Estimated by a model fitted to DFT

[ML-estimated r2SCAN+rVV10] VN(100) on top of Ti5Te4(110): work of separation = 1.1 J/m2
[ML-estimated r2SCAN+rVV10] Pmn21 AgCu2PS4(010) on I4/mcm RbN3(100): work of separation = 0.41 J/m2
[ML-estimated r2SCAN+rVV10] Ru7B3(0001) on top of CaF2(111) (remark: this method failed a lab check: work of separation): work of separation = 1.06 J/m2
[ML-estimated r2SCAN+rVV10] P63/mmc Ti2GaC(0001) on Im-3m Fe(110): work of separation = 4.9 J/m2
[ML-estimated r2SCAN+rVV10] Nb3Se4(11-20) on top of RuO2(101): work of separation = 1.03 J/m2
[ML-estimated r2SCAN+rVV10] Ba2Nb5O9(001) on top of Nb2Se9(001) (remark: this method failed a lab check: work of separation): work of separation = 1.28 J/m2
[ML-estimated r2SCAN+rVV10] Ta2GaC(0001) on top of InGaN2(010) [wurtzite (10-10)] (remark: this method failed a lab check: work of separation): work of separation = 3.3 J/m2
[ML-estimated r2SCAN+rVV10] W2C(111) on top of SmRh(100): work of separation = 4.6 J/m2
[ML-estimated r2SCAN+rVV10] YAg(111) on top of Pd(111): work of separation = 3.87 J/m2
[ML-estimated r2SCAN+rVV10] Cs2GeF6(111) on top of RbNdO2(0001): work of separation = 0.29 J/m2
[ML-estimated r2SCAN+rVV10] NiMnSb(100) on top of cubic CdSe(110) (remark: this method failed a lab check: work of separation): work of separation = 1.33 J/m2
[ML-estimated r2SCAN+rVV10] Au(001) on NbSi2(11−21) (C40 structure) (remark: this method has passed no lab check, and failed one on pairs that react): work of separation = 2.72 J/m2